largely disordered Al3Pb/amorphous ZrO2 stack by ML-r2SCAN (remark: a learned potential made the glass; this method failed a lab check) → EWF 3.6 eV
largely disordered OsZr/amorphous Al2O3 stack, with 4.5 O/nm² at the interface by ML-r2SCAN (remark: a learned potential made the glass; this method failed a lab check) → EWF 3.8 eV
DyRe/amorphous ZrO2 stack, with 4.5 O/nm² at the interface by ML-r2SCAN (remark: a learned potential made the glass; this method failed a lab check) → EWF 3.5 eV
Ga3Cu/amorphous HfSiO4 stack by ML-r2SCAN (remark: a learned potential made the glass; this method failed a lab check) → EWF 4.2 eV
ZrTa/amorphous HfO2 stack by ML-r2SCAN (remark: a learned potential made the glass; this method failed a lab check) → EWF 3.5 eV
Mo3Ti/amorphous SiO2 stack by ML-r2SCAN (remark: a learned potential made the glass; this method failed a lab check) → EWF 4.0 eV
Cr3Zn on amorphous HfO2 by ML-r2SCAN (remark: a learned potential made the glass; this method failed a lab check) → EWF 3.9 eV
CdW/amorphous Al2O3 stack, with 4.5 O/nm² at the interface by ML-r2SCAN (remark: a learned potential made the glass; this method failed a lab check) → EWF 4.6 eV
crystalline TaZrN2/amorphous Al2O3 stack by ML-r2SCAN (remark: a learned potential made the glass; this method failed a lab check) → EWF 4.5 eV
largely disordered Zn/amorphous HfO2 stack by ML-r2SCAN (remark: a learned potential made the glass; this method failed a lab check) → EWF 3.9 eV
Cu3Pt/amorphous Al2O3 stack by ML-r2SCAN (remark: a learned potential made the glass; this method failed a lab check) → EWF 4.5 eV
largely disordered Ti3Tl/amorphous HfO2 stack by ML-r2SCAN (remark: a learned potential made the glass; this method failed a lab check) → EWF 3.7 eV